Learned estimates of DFT results (not first-principles results)

## Al2In (I4_1/amd, tetragonal)
ML-r2SCAN results
E_f: 0.13 eV per atom